Estimates for ideal, clean interfaces

We ran surrogate r²SCAN+rVV10 on tetragonal TbVO<sub>4</sub>(100) with a tetragonal LuVO<sub>4</sub>(100) overlayer and found that its work of interfacial separation is 1.66 J/m2.